Li2NaPS4 (I-42m), S antisite on the P site by ML-HSE06 hybrid DFT (remark: further charges may be stable) -> (0/-) level relative to the valence band maximum 2.0 eV
Al17O21N3 (P1), N-site C by ML-r2SCAN with HSE06 band edges (remark: further charges may be stable) -> (0/-) level relative to the valence band maximum 3.0 eV
Sn2Al2LiNaSe8 (P21/c), Li vacancy defect by ML-r2SCAN+rVV10 with HSE06 band edges (remark: further charges may be stable) -> (0/-) level relative to the valence band maximum 0.6 eV
AlVO4 (Cmcm), V on Al's site by ML-HSE06 hybrid DFT (remark: further charges may be stable) -> (0/-) level relative to the valence band maximum 3.9 eV
Ca5SrO6 (C2/m), Ca-site Li by ML-r2SCAN with HSE06 band edges (remark: further charges may be stable) -> (0/-) level relative to the valence band maximum 0.9 eV
Fe4CsSe4 (Amm2), Cs vacancy defect by ML-HSE06 hybrid DFT (remark: further charges may be stable) -> (0/-) level relative to the valence band maximum 0.3 eV
gallium sesquioxide (Ga2O3) (C2/m), Ga-site Co by ML-PBE0 (remark: further charges may be stable) -> (0/-) level relative to the valence band maximum 2.8 eV
Al4GaSb5 (Imm2), Ga-site Cr by ML-r2SCAN+rVV10 with HSE06 band edges (remark: further charges may be stable) -> (0/-) level relative to the valence band maximum 0.7 eV